largely disordered Pb3Ru on amorphous HfSiO4 with 7 O/nm² between them | ML-r2SCAN (remark: a learned potential made the glass; this method failed a lab check) | effective gate work function φ_m,eff: 4.79 eV